Surrogate-model predictions

At the surrogate HSE06 level, the As-on-O substitution and substitutional Ti on the In site side by side in bixbyite In2O3 (remark: shallow levels aren't counted) shows a +4/+2 level relative to the VBM of 1.28 eV.
According to ML-predicted HSE06, the nearest-neighbour configuration of an extra Cr atom between lattice sites and the N_O substitutional defect in monoclinic Ga2O3 (remark: shallow levels aren't counted) has a transition level for +4/+2 relative to the VBM of 0.8 eV.
At the ML-estimated HSE06 level, a single La atom replacing Al paired with La occupying one Al site at nearest-neighbour distance in θ-Al2O3 (remark: shallow levels aren't counted) shows a transition level above valence band (+2/+1) of 0.33 eV.
According to ML-predicted HSE06, Cl on C's site next to S on C's site in 4H-SiC (remark: shallow levels aren't counted) has a ε(0/-1) above the valence band maximum of 3.02 eV.